Machine-learning estimates, not calculations

Q: What does ML-predicted HSE06 give for mobile interstitial Sn in charge state +2 in anatase TiO2?
A: The activation energy for migration is 1.19 eV.

Task: estimate the ML-r2SCAN result for the 0 state of Bi_Si + V_Si complex in SiC (4H).
Answer: migration barrier 4.96 eV

Task: estimate the estimated HSE06 result for C_int, q = +2 in GeO2 (P3121) (α-quartz).
Answer: diffusion barrier 1.32 eV

Q: What does ML-HSE06 give for Li on the Al site paired with a Al vacancy in charge state -5 in Al2O3 (θ-phase)?
A: The migration energy is 2.23 eV.

Q: What does ML-estimated HSE06 give for migration of interstitial Cr in HfZrO4 (Pc) (ordered ferroelectric, charge +2)?
A: The migration barrier is 2.32 eV.

Task: estimate the ML-estimated r2SCAN result for I on interstitial sites carrying total charge +1 in MoS2 (P63/mmc) (bulk 2H).
Answer: migration barrier 0.69 eV

Task: estimate the ML-HSE06 result for Al interstitial with charge 0 in BN (P63/mmc) (hexagonal).
Answer: activation energy for migration 0.33 eV

Q: What does ML-estimated r2SCAN give for F_int carrying total charge +1 in WS2 (bulk 2H)?
A: The rate-limiting migration barrier is 1.26 eV.